Dy₂NiS₄ (space group Pnma) was studied in ML-r²SCAN, where its me* equals 1.74 mₑ. MnGa₄Co (space group P422) was studied in ML-r²SCAN, where its formation energy from the elements equals -0.12 eV/atom.